rhombohedral AlF3(10-14) on orthorhombic ZnSiN2(010) was studied in ML-r2SCAN+rVV10 with HSE06 band edges, where its valence-band offset (AlF3 minus ZnSiN2) equals -4.2 eV.

Within ML-r2SCAN with HSE06 band edges, Ti5Te4/6H-SiC(0001) (remark: this method failed a lab check) is found to have an n-type barrier height of 0.6 eV.